# Learned estimates of DFT results for real and hypothetical materials (not calculations)

[ML-r²SCAN with HSE06 band edges] H-terminated diamond (111) contacted by ScRh (remark: this method failed a lab check): Schottky barrier height for electrons = 4.2 eV
[ML-r²SCAN with HSE06 band edges] ScRh3 on CdZnTe2(110) (remark: this method failed a lab check): Schottky barrier height for electrons = 0.4 eV
[ML-r²SCAN with HSE06 band edges] RuO2 on GaN(10-10) (remark: this method failed a lab check): Schottky barrier height for electrons = 1.5 eV
[ML-r²SCAN with HSE06 band edges] Si (110) contacted by TiSe, with Li segregated at the interface (remark: this method failed a lab check): Schottky barrier height for electrons = 0.4 eV
[ML-r²SCAN with HSE06 band edges] GaN (0001) contacted by Ho (remark: this method failed a lab check; 4f levels left out): Schottky barrier height for electrons = 1.1 eV
[ML-r²SCAN with HSE06 band edges] ZnTe (001) contacted by Hf3Rh5 (remark: this method failed a lab check): Schottky barrier height for electrons = 1.2 eV
[ML-r²SCAN with HSE06 band edges] RuGa on CdZnTe2(001) (remark: this method failed a lab check): Schottky barrier height for electrons = 0.8 eV
[ML-r²SCAN with HSE06 band edges] AlP (001) contacted by TiZn3 (remark: this method failed a lab check): Schottky barrier height for electrons = 0.5 eV